Estimated by a model fitted to DFT

{"compound": "wurtzite GaN", "space_group": "P63mc", "system": "Mn on Ga's site next to Sr on Ga's site", "method": "ML-predicted HSE06", "binding energy (isolated defects minus complex) for (Mn_{Ga}-Sr_{Ga})⁰ from Mn_{Ga}¹⁺ + Sr_{Ga}¹⁻ [eV]": 0.91}